Predictions of a model fitted to DFT (not simulated directly)

Calculations on the v_O⁰ defect in Sc₂SrO₂ (No. 59) (oxygen chemical potential at its upper limit) with ML-DFT-r2SCAN yield a formation energy of 6.8 eV.